ML estimates for real and hypothetical materials (not first-principles results)

Task: estimate the ML-r2SCAN+rVV10 with HSE06 band edges result for BaAg5(0001) on Na2S(110), lattice match 3 (remark: this method failed a lab check).
Answer: electron barrier 0.87 eV

Q: What does ML-r2SCAN with HSE06's shift give for amorphous Hf0.21Ge0.3Te0.49 (remark: a learned potential made the glass; this method failed a lab check)?
A: The predicted Tauc gap is 1.01 eV.

Task: estimate the ML-HSE06 result for substitutional Li on the Zn site in N2WZn (space group P63/mmc, No. 194) (remark: further charges may be stable).
Answer: transition level above valence band (0/-1) 0.00 eV

Task: estimate the ML-r2SCAN with HSE06's shift result for melt-quenched amorphous (Al₂O₃)₀.₇₃₈(Nb₂O₅)₀.₁₃₁(SiO₂)₀.₁₃₁ (remark: a learned potential made the glass; this method failed a lab check).
Answer: predicted Tauc gap 4.50 eV

Task: estimate the ML-RPBE result for the (061) surface of RhRuIn6 (space group Cmmm).
Answer: adsorption energy of S by RPBE -0.90 eV

Task: estimate the ML-r²SCAN result for amorphous SiO2/HfO2 with an oxide layer of 75% Na and 25% La (remark: a learned potential made the glass; this method failed a lab check; the HfO2 is largely crystalline).
Answer: threshold shift -1.415 V

Q: What does ML-r2SCAN+U give for NaNiVO4 (space group R-3)?
A: The formation energy is -2.06 eV/atom.

Task: estimate the ML-r²SCAN result for C8Nb7Sr (space group Fm-3m, No. 225).
Answer: bulk modulus 264 GPa

Task: estimate the ML-r²SCAN result for BiK2O6Pa (110) (space group Fm-3m, No. 225) (from the bulk band edges).
Answer: ionization potential 6.79 eV

Task: estimate the ML-r2SCAN+rVV10 result for Ti3Si2 (space group P4/mbm).
Answer: shear modulus 114 GPa

Q: What does ML-r2SCAN with hybrid band edges give for a CaZrO3/InGaAs2 gate stack (remark: a learned potential made the glass; this method failed a lab check)?
A: The electron barrier is 2.72 eV.

Q: What does ML-r2SCAN+rVV10 give for Ag(111) on top of 4H-structured SiC(11−20) (remark: this method failed a lab check)?
A: The work of separation is 1.86 J/m².